Surrogate-model predictions

zinc-blende SiGe (space group F-43m), Ag on the Si site next to Sb on the Ge site, an ordered alloy by surrogate HSE06 → pair binding energy for a Fermi level at mid-gap 0.7 eV
β-Si3N4, substitutional Si on the N site and a single Cd atom replacing Si on neighbouring sites by ML-predicted HSE06 → pair binding energy for a Fermi level at the valence band's top 6.91 eV